Estimated by a model fitted to DFT

Formula; Theory; Remark; Work of separation [J/m²]
film of AlB2-type ThNi2(0001) on hexagonal WC(10-10); ML-predicted r2SCAN+rVV10; -; 4.53
film of tetragonal Mo2N(100) on Pu2C3-type Y2C3(100); ML-predicted r2SCAN+rVV10; -; 2.35
film of NaCl-type InTe(110) on orthorhombic Zn2SnO4(010) [spinel (110)]; ML-predicted r2SCAN+rVV10; this method failed a lab check: work of separation; 1.28
film of hexagonal Ti(10-11) on antifluorite Ir2P(100); ML-predicted r2SCAN+rVV10; -; 7.47
film of cubic LuMg(100) on tetragonal SrTiN2(001); ML-predicted r2SCAN+rVV10; this method failed a lab check: work of separation; 2.22
R-3c TeO3(01-12) on P2/c InNbO4(010); ML-predicted r2SCAN+rVV10; -; 1.83
film of monoclinic HfZrO4(001) [ferroelectric hafnia (100)] on orthorhombic OsP2(010); ML-predicted r2SCAN+rVV10; -; 1.29
P-6m2 WN(0001) on P42/mnm ZnF2(100); ML-predicted r2SCAN+rVV10; this method failed a lab check: work of separation; 1.79
Cmmm Ta5B6(010) on P63/mmc Hf(10-11); ML-predicted r2SCAN+rVV10; -; 5.37
Fm-3m YSb(100) on P42/mnm RuO2(101); ML-predicted r2SCAN+rVV10; -; 2.06
P-3m1 PtTe2(0001) on F-43m BAs(111)A; ML-predicted r2SCAN+rVV10; this method failed a lab check: work of separation; 0.45
film of cubic TaN(100) on trigonal BaMg2As2(0001); ML-predicted r2SCAN+rVV10; this method failed a lab check: work of separation; 0.92